{"compound": "BiPtZr", "space_group": "I4/mmm, #139", "method": "ML-r²SCAN+rVV10", "B_0 [GPa]": 82}
{"compound": "BaP3", "space_group": "C2/m, #12", "system": "Si_{P}", "method": "ML-DD-RSH-CAM", "remark": "further charges may be stable", "trap level E_t − E_v (+/0) [eV]": 0.19}
{"compound": "β-Al0.5In0.25Ga1.25O3/β-Al0.75In0.25GaO3 interface, (001) orientation, at the in-plane lattice constant of β-AlIn0.25Ga0.75O3", "method": "an ML model of a dielectric-dependent hybrid + spin-orbit coupling", "remark": "this method failed a lab check", "valence band offset ΔE_v (positive if lower in β-Al0.75In0.25GaO3) [eV]": 0.10}
{"compound": "amorphous Sb61Te36Se3", "method": "ML-r²SCAN+D3", "remark": "a learned potential made the glass", "estimated gap without tail states [eV]": 0.93}
{"compound": "InNO4", "space_group": "Imma, #74", "method": "ML-r2SCAN meta-GGA", "B_0 [GPa]": 53}
{"compound": "BiSbSe2S", "space_group": "C2/m, #12", "system": "As_{S}", "method": "ML-HSE06 hybrid DFT", "remark": "further charges may be stable", "trap level E_t − E_v (+/0) [eV]": 0.34}
{"compound": "BiMg3As2P", "space_group": "Pnma, #62", "method": "ML-r²SCAN+rVV10", "estimated band gap [eV]": 0.75}
{"compound": "LaZn2Bi2", "space_group": "P3", "method": "ML-r²SCAN+rVV10", "estimated band gap [eV]": 0.00}
{"compound": "SiGe(100)/AgZn interface", "method": "ML-r2SCAN meta-GGA", "areal energy density of the interface [J/m2]": 0.86}
{"compound": "amorphous Sb39As14Se47", "method": "ML-HSE06 hybrid DFT", "remark": "a learned potential made the glass", "estimated gap without tail states [eV]": 1.67}
{"compound": "ZrSiTe/monolayer BiOI junction", "method": "ML-r²SCAN+rVV10 with HSE06 band edges", "remark": "this method failed a lab check", "Schottky barrier height for electrons [eV]": 0.10}
{"compound": "WMoS4", "space_group": "P-6m2", "system": "S vacancy", "method": "ML-DD-RSH-CAM", "remark": "further charges may be stable", "trap level E_t − E_v (0/−) [eV]": 0.89}